{"compound": "CuSi₂AgSb", "space_group": "R-3c, rhombohedral", "method": "ML-r2SCAN", "R at λ = 633 nm [%]": 55}
{"compound": "SrNiAs", "space_group": "Pnma", "method": "ML-r2SCAN", "R at λ = 633 nm [%]": 39}
{"compound": "Y₁₁In₈Pd₈", "space_group": "C2, monoclinic", "method": "ML-r2SCAN", "R at λ = 633 nm [%]": 54}
{"compound": "VN (vanadium nitride)", "space_group": "Pnma, orthorhombic", "method": "ML-r2SCAN", "R at λ = 633 nm [%]": 55}
{"compound": "Ba₃NdSn₉Ge₃Au₂₄", "space_group": "P-3m1, trigonal", "method": "ML-r2SCAN", "R at λ = 633 nm [%]": 64}
{"compound": "Sr5Ca20Ag6Au9", "space_group": "P4/mmm", "method": "ML-r2SCAN", "R at λ = 633 nm [%]": 72}
{"compound": "Sc₂MgCo₂", "space_group": "P4/mbm, tetragonal", "method": "ML-r2SCAN", "R at λ = 633 nm [%]": 58}
{"compound": "Sr₂AgAu₆Ge", "space_group": "C2/m, monoclinic", "method": "ML-r2SCAN", "R at λ = 633 nm [%]": 64}
{"compound": "Ti₂ReB₆", "space_group": "P6/mmm, hexagonal", "method": "ML-r2SCAN", "R at λ = 633 nm [%]": 56}
{"compound": "LaAg₂Ga₂", "space_group": "P4/nmm, tetragonal", "method": "ML-r2SCAN", "R at λ = 633 nm [%]": 61}
{"compound": "Pt6Cu5Ir", "space_group": "Immm", "method": "ML-r2SCAN", "R at λ = 633 nm [%]": 71}
{"compound": "Cs₃Rb₃Na₂Au₆", "space_group": "Pm, monoclinic", "method": "ML-r2SCAN", "R at λ = 633 nm [%]": 27}
{"compound": "L12 TiRh₃", "method": "ML-r2SCAN", "R at λ = 633 nm [%]": 65}
{"compound": "Ba₃Mn₂In₁₀Ni₅Rh₅", "space_group": "P4/nmm, tetragonal", "method": "ML-r2SCAN", "R at λ = 633 nm [%]": 57}
{"compound": "Mg2Pt4CuBi", "space_group": "R-3m", "method": "ML-r2SCAN", "R at λ = 633 nm [%]": 60}
{"compound": "Bi₂Au₂Br", "space_group": "P6₃/mmc, hexagonal", "method": "ML-r2SCAN+rVV10", "R at λ = 633 nm [%]": 50}
{"compound": "Ta₄Ga₃PtRh₂", "space_group": "C2/m, monoclinic", "method": "ML-r2SCAN", "R at λ = 633 nm [%]": 55}
{"compound": "Zr₄NSe₅", "space_group": "C2/m, monoclinic", "method": "ML-r2SCAN", "R at λ = 633 nm [%]": 47}
{"compound": "BaAgS3", "space_group": "P63/mmc", "method": "ML-r2SCAN", "R at λ = 633 nm [%]": 16}
{"compound": "Pd2IrPt", "space_group": "R3", "method": "ML-r2SCAN", "R at λ = 633 nm [%]": 77}
{"compound": "Ca₂Ir₃PtSn₄", "space_group": "P-4m2, tetragonal", "method": "ML-r2SCAN", "R at λ = 633 nm [%]": 60}
{"compound": "BaIrSbP", "space_group": "P-6m2, hexagonal", "method": "ML-r2SCAN", "R at λ = 633 nm [%]": 44}
{"compound": "Ag₉Zn₂Si₂", "space_group": "I-43m, cubic", "method": "ML-r2SCAN", "R at λ = 633 nm [%]": 71}
{"compound": "ordered In₀.₈₇₅Al₀.₁₂₅", "space_group": "Fm-3m, cubic", "method": "ML-r2SCAN", "R at λ = 633 nm [%]": 91}
{"compound": "HfAl7FeSn7Mo7", "space_group": "C2/m", "method": "ML-r2SCAN", "R at λ = 633 nm [%]": 50}
{"compound": "Ba4PtAsAu2", "space_group": "P2/m", "method": "ML-r2SCAN", "R at λ = 633 nm [%]": 37}
{"compound": "CaSr₂CoSn", "space_group": "P4/mmm, tetragonal", "method": "ML-r2SCAN", "R at λ = 633 nm [%]": 47}
{"compound": "LaPtBi (lanthanum platinum bismuthide)", "space_group": "P-6m2, hexagonal", "method": "ML-r2SCAN", "R at λ = 633 nm [%]": 47}
{"compound": "Au₃Al₅Si", "space_group": "C2/c, monoclinic", "method": "ML-r2SCAN", "R at λ = 633 nm [%]": 55}
{"compound": "Y12Ni5Ga", "space_group": "Immm", "method": "ML-r2SCAN", "R at λ = 633 nm [%]": 55}
{"compound": "Ba₅YS₆", "space_group": "Cmmm, orthorhombic", "method": "ML-r2SCAN+rVV10", "R at λ = 633 nm [%]": 7}
{"compound": "Sr3Ga2Si3", "space_group": "Cmcm", "method": "ML-r2SCAN", "R at λ = 633 nm [%]": 39}